Neural-network predictions (not calculations):

Calculations on Cu4ZnP10 (R3m) with ML-DFT-r2SCAN yield an energy of formation of -0.15 eV/atom.